A fitted model's guesses (not simulated directly).

Calculations on Zn12As4O19 (space group #83) with ML-HSE06 hybrid DFT yield an estimated band gap of 3.60 eV.
Calculations on Hf3Si5Ir15Pt2 (space group #2) with ML-HSE06 hybrid DFT yield an estimated band gap of 0.00 eV.
Calculations on TiSiOF6 (space group P21/c) with ML-HSE06 hybrid DFT yield an estimated band gap of 5.86 eV.
Calculations on Rb2CaI2Cl2 (space group #150) with ML-HSE06 hybrid DFT yield an estimated band gap of 5.14 eV.
With ML-HSE06 hybrid DFT, we obtain for Hf16Cu3NiPt4 (space group I422) an estimated band gap of 0.00 eV.
With ML-HSE06 hybrid DFT, we obtain for β-Ba(OH)2 an estimated band gap of 6.24 eV.
Calculations on CsYSiS4 (space group #4) with ML-HSE06 hybrid DFT yield an estimated band gap of 3.90 eV.
With ML-HSE06 hybrid DFT, we obtain for Rb2LiRhBr6 (space group #164) an estimated band gap of 2.79 eV.
With ML-HSE06 hybrid DFT, we obtain for Ti4NiSi (space group #124) an estimated band gap of 0.00 eV.
Calculations on Cs3YSc2Cd3S9 (space group Pmm2) with ML-HSE06 hybrid DFT yield an estimated band gap of 3.02 eV.
With ML-HSE06 hybrid DFT, we obtain for KNaTiTe3 (space group #12) an estimated band gap of 1.26 eV.
With ML-HSE06 hybrid DFT, we obtain for Ho2SeS2 (space group #15) (remark: 4f levels left out) an estimated band gap of 2.83 eV.